Estimates, from a fitted model

Columns: ML-estimated band gap [eV]; ML-estimated bulk modulus [GPa]; ML-estimated room-temperature thermal conductivity [W/(m K)]; ML-estimated point of fusion [K]; ML-estimated static dielectric constant ε(0)
Cl3FeTl (Cmmm), 3.0 24.6 0.80 760 9.3
CdO3Pt, 1.8 190 6.9 1500 14.1
Cr0.04NbGa0.96O4, 4.1 178 2.06 1800 14.9
InSb0.48As0.52, 0.13 53 8.3 940 15.7
KSe2Y, 3.3 39.5 3.20 1700 10.7
As2Dy8O15, 4.1 138 2.01 2000 13.6
Ba2Pb0.9Zn0.1O4, 1.7 90 1.28 1600 23.6
AlRbS3 (P2_1/c), 3.1 18.1 0.99 850 7.2